Estimated by a model fitted to DFT

{"formula": "ZnO", "case": "rhenium-nitrogen pair (Re_Zn–N_O)", "xc": "surrogate HSE06 hybrid DFT", "remark": "shallow levels aren't counted", "charge-state transition level (2+/+) referenced to the VBM [eV]": 1.68}
{"formula": "alpha-quartz SiO2", "sg": "P3221", "case": "C on O's site next to Sr on Si's site", "xc": "ML-HSE06 hybrid DFT", "remark": "shallow levels aren't counted", "acceptor ionization energy (0/-) [eV]": 4.38}
{"formula": "monoclinic ZrO₂", "case": "sulfur-lanthanum pair (S_O–La_Zr)", "xc": "estimated HSE06 hybrid DFT", "remark": "shallow levels aren't counted", "charge-state transition level (7+/5+) referenced to the VBM [eV]": 0.32}
{"formula": "HfZrO₄", "sg": "Pc, monoclinic", "case": "potassium-aluminum pair (K_Zr–Al_Hf), chemically ordered alloy", "xc": "surrogate HSE06 hybrid DFT", "remark": "shallow levels aren't counted", "acceptor ionization energy (0/-) [eV]": 1.3}
{"formula": "α-Al2O3", "sg": "R-3c", "case": "Li on Al's site next to interstitial O", "xc": "ML-predicted HSE06 hybrid DFT", "remark": "shallow levels aren't counted", "charge-state transition level (-/2-) referenced to the VBM [eV]": 2.45}
{"formula": "hexagonal La2O3", "sg": "P-3m1", "case": "C on O's site next to interstitial O", "xc": "ML-predicted HSE06 hybrid DFT", "remark": "shallow levels aren't counted", "charge-state transition level (2-/4-) referenced to the VBM [eV]": 4.02}
{"formula": "4H-SiC", "case": "defect pair of a vanadium atom occupying a silicon lattice site and a gallium atom occupying a silicon lattice site", "xc": "ML-HSE06 hybrid DFT", "remark": "shallow levels aren't counted", "charge-state transition level (-/2-) referenced to the VBM [eV]": 2.56}
{"formula": "m-HfO₂", "case": "oxygen-lutetium pair (Oᵢ–Lu_Hf)", "xc": "surrogate HSE06 hybrid DFT", "remark": "shallow levels aren't counted", "charge-state transition level (+/0) referenced to the VBM [eV]": 1.19}
{"formula": "AlN", "case": "iodine-arsenic pair (I_N–As_N)", "xc": "ML-estimated HSE06 hybrid DFT", "remark": "shallow levels aren't counted", "charge-state transition level (4+/3+) referenced to the VBM [eV]": 0.03}
{"formula": "wurtzite GaN", "sg": "P63mc", "case": "interstitial H next to interstitial Na", "xc": "ML-estimated HSE06 hybrid DFT", "remark": "shallow levels aren't counted", "charge-state transition level (2+/0) referenced to the VBM [eV]": 2.26}
{"formula": "hexagonal GeO₂", "case": "tellurium-molybdenum pair (Te_O–Mo_Ge)", "xc": "ML-HSE06 hybrid DFT", "remark": "shallow levels aren't counted", "charge-state transition level (2+/+) referenced to the VBM [eV]": 2.62}
{"formula": "HfSiO4", "sg": "I41/amd", "case": "Be on Si's site next to Si on Hf's site", "xc": "estimated HSE06 hybrid DFT", "remark": "shallow levels aren't counted", "charge-state transition level (+/0) referenced to the VBM [eV]": 0.8}
{"formula": "rutile TiO₂", "sg": "P4₂/mnm, tetragonal", "case": "rhenium-gallium pair (Re_Ti–Ga_Ti)", "xc": "ML-predicted HSE06 hybrid DFT", "remark": "shallow levels aren't counted", "acceptor ionization energy (0/-) [eV]": 2.94}
{"formula": "diamond cubic Si", "sg": "Fd-3m", "case": "Mn on Si's site next to N on Si's site", "xc": "ML-predicted HSE06 hybrid DFT", "remark": "shallow levels aren't counted", "charge-state transition level (+/0) referenced to the VBM [eV]": 0.09}
{"formula": "beta-Si3N4", "sg": "P63/m", "case": "Ge on Si's site next to In on Si's site", "xc": "surrogate HSE06 hybrid DFT", "remark": "shallow levels aren't counted", "charge-state transition level (-/3-) referenced to the VBM [eV]": 5.06}
{"formula": "zinc-blende ZnS", "case": "chromium-phosphorus pair (Crᵢ–P_Zn)", "xc": "ML-HSE06 hybrid DFT", "remark": "shallow levels aren't counted", "charge-state transition level (+/0) referenced to the VBM [eV]": 1.73}
{"formula": "zircon-type ZrSiO₄", "case": "magnesium-lithium pair (Mg_Zr–Li_Si)", "xc": "ML-HSE06 hybrid DFT", "remark": "shallow levels aren't counted", "charge-state transition level (3-/4-) referenced to the VBM [eV]": 3.08}
{"formula": "C", "sg": "Fd-3m", "case": "B on C's site next to I on C's site", "xc": "surrogate HSE06 hybrid DFT", "remark": "shallow levels aren't counted", "charge-state transition level (+/0) referenced to the VBM [eV]": 3.31}
{"formula": "InGaZnO₄", "sg": "P2/m, monoclinic", "case": "oxygen-beryllium pair (Oᵢ–Be_Zn), chemically ordered alloy", "xc": "ML-HSE06 hybrid DFT", "remark": "shallow levels aren't counted", "charge-state transition level (2+/+) referenced to the VBM [eV]": 0.26}
{"formula": "GaSb", "case": "tungsten-gallium pair (W_Ga–Ga_Sb)", "xc": "ML-estimated HSE06 hybrid DFT", "remark": "shallow levels aren't counted", "acceptor ionization energy (0/-) [eV]": 0.12}
{"formula": "bromellite (BeO)", "case": "hydrogen-lanthanum pair (Hᵢ–La_Be)", "xc": "ML-HSE06 hybrid DFT", "remark": "shallow levels aren't counted", "charge-state transition level (0/2-) referenced to the VBM [eV]": 8.8}
{"formula": "beta-Ga₂O₃", "case": "carbon-indium pair (Cᵢ–In_Ga)", "xc": "surrogate HSE06 hybrid DFT", "remark": "shallow levels aren't counted", "charge-state transition level (+/0) referenced to the VBM [eV]": 3.25}
{"formula": "GaP", "case": "tungsten-nitrogen pair (W_Ga–N_P)", "xc": "surrogate HSE06 hybrid DFT", "remark": "shallow levels aren't counted", "charge-state transition level (+/0) referenced to the VBM [eV]": 1.39}
{"formula": "MgO", "case": "vacancy-sulfur pair (V_Mg–S_O)", "xc": "estimated HSE06 hybrid DFT", "remark": "shallow levels aren't counted", "charge-state transition level (+/0) referenced to the VBM [eV]": 1.5}